Machine-learning estimates, not calculations

cubic Mo3Si (100) covered by tetragonal PdHg (101) by estimated r2SCAN+rVV10 => work per unit area to separate the interface into two free surfaces 2.84 J/m²
β′-TaRu (101) covered by trigonal IrGe4 (10-11) by estimated r2SCAN+rVV10 => work per unit area to separate the interface into two free surfaces 3.35 J/m²
orthorhombic Mo2C (101) covered by cubic Fe (110) by estimated r2SCAN+rVV10 => work per unit area to separate the interface into two free surfaces 4.27 J/m²
monoclinic HgCdO2 (010) covered by trigonal MgCl2 (0001) by estimated r2SCAN+rVV10 => work per unit area to separate the interface into two free surfaces 0.28 J/m²
η′-Cu6Sn5 (001) covered by orthorhombic ZrGe2 (010) by estimated r2SCAN+rVV10 => work per unit area to separate the interface into two free surfaces 2.24 J/m²
P6/mmm BaAg5(0001) on Fm-3m BaF2(111) by estimated r2SCAN+rVV10 (remark: this method failed a lab check: work of separation) => work per unit area to separate the interface into two free surfaces 0.5 J/m²
trigonal Tm2O2S (0001) covered by L12 NbRh3 (100) by estimated r2SCAN+rVV10 (remark: this method failed a lab check: work of separation) => work per unit area to separate the interface into two free surfaces 2.39 J/m²
rhombohedral RbHoS2 (10-14) covered by zinc-blende AlSb (110) by estimated r2SCAN+rVV10 => work per unit area to separate the interface into two free surfaces 0.47 J/m²
cubic TiIr3 (100) covered by anti-ThCr2Si2-type La2BiO2 (101) by estimated r2SCAN+rVV10 => work per unit area to separate the interface into two free surfaces 2.5 J/m²
Os (0001) on orthorhombic perovskite-type SrSnO3 (001) by estimated r2SCAN+rVV10 (remark: this method failed a lab check: a work of adhesion's change between two substrates) => reversible work per unit area to separate the interface into two free surfaces 2.12 J/m²
Im-3m Ta(100) on Fm-3m NdSe(100) by estimated r2SCAN+rVV10 => work per unit area to separate the interface into two free surfaces 2.01 J/m²
trigonal AgScSe2 (10-12) covered by emplectite BiCuS2 (001) by estimated r2SCAN+rVV10 => work per unit area to separate the interface into two free surfaces 0.52 J/m²
tetragonal CaHCl (001) covered by cubic PbTiO3 (100) by estimated r2SCAN+rVV10 => work per unit area to separate the interface into two free surfaces 0.63 J/m²
Fdd2 PtF4(100) on C2/c SnNb2O6(100) by estimated r2SCAN+rVV10 => work per unit area to separate the interface into two free surfaces 1.3 J/m²
orthorhombic NiGe (001) covered by tetragonal Ta2Se (001) by estimated r2SCAN+rVV10 => work per unit area to separate the interface into two free surfaces 0.71 J/m²
rhombohedral MoS2 (0001) covered by tetragonal Ba2PbO4 (110) by estimated r2SCAN+rVV10 => work per unit area to separate the interface into two free surfaces 0.41 J/m²
I41/amd MoB(001) on Fm-3m HfC(100) by estimated r2SCAN+rVV10 => work per unit area to separate the interface into two free surfaces 3.04 J/m²
monoclinic InGa3N4 (010) [wurtzite (11-20)] covered by cubic SrMg (111) by estimated r2SCAN+rVV10 (remark: this method failed a lab check: work of separation) => work per unit area to separate the interface into two free surfaces 2.12 J/m²
orthorhombic PtF4 (010) covered by tetragonal InPS4 (100) by estimated r2SCAN+rVV10 => work per unit area to separate the interface into two free surfaces 1.13 J/m²
Fm-3m KBr(100) on Pm-3m K3AuO(100) by estimated r2SCAN+rVV10 => work per unit area to separate the interface into two free surfaces 0.21 J/m²
MAX-phase Ti2AlN (0001) covered by hexagonal Sc5Ge3 (0001) by estimated r2SCAN+rVV10 => work per unit area to separate the interface into two free surfaces 3.61 J/m²
B2 HoRh (100) covered by cubic CoSi2 (111) by estimated r2SCAN+rVV10 => work per unit area to separate the interface into two free surfaces 4.32 J/m²
TiN (001) on B-ended aluminium diboride-type MgB2 (10−14) by estimated r2SCAN+rVV10 (remark: this method has passed no lab check, and failed one on pairs that react) => reversible work per unit area to separate the interface into two free surfaces 1.08 J/m²
trigonal Sb2Te (0001) covered by tetragonal CuAl2 (101) by estimated r2SCAN+rVV10 => work per unit area to separate the interface into two free surfaces 0.85 J/m²
Fm-3m RbCl(110) on Pm-3m TlBr(110) by estimated r2SCAN+rVV10 => work per unit area to separate the interface into two free surfaces 0.34 J/m²
hexagonal ZnS (10-10) covered by rhombohedral Bi3Se4 (0001) by estimated r2SCAN+rVV10 (remark: this method failed a lab check: work of separation) => work per unit area to separate the interface into two free surfaces 0.23 J/m²
β-Lu2Si2O7 (010) covered by cubic LaSn3 (100) by estimated r2SCAN+rVV10 (remark: this method failed a lab check: work of separation) => work per unit area to separate the interface into two free surfaces 1.15 J/m²
tetragonal MgSiAs2 (110) covered by cubic Ca (111) by estimated r2SCAN+rVV10 (remark: this method failed a lab check: work of separation) => work per unit area to separate the interface into two free surfaces 1.76 J/m²
cubic ScPdSb (100) covered by tetragonal TiAlN2 (001) [rock salt (100)] by estimated r2SCAN+rVV10 (remark: this method failed a lab check: work of separation) => work per unit area to separate the interface into two free surfaces 1.76 J/m²
β′-NbRu (101) covered by monoclinic TiO (20-1) by estimated r2SCAN+rVV10 => work per unit area to separate the interface into two free surfaces 3.54 J/m²
cubic PbS (100) covered by trigonal CaMg2N2 (0001) by estimated r2SCAN+rVV10 => work per unit area to separate the interface into two free surfaces 0.79 J/m²
hexagonal LaSeF (10-10) covered by hexagonal ZrNi3 (10-10) by estimated r2SCAN+rVV10 (remark: this method failed a lab check: work of separation) => work per unit area to separate the interface into two free surfaces 0.98 J/m²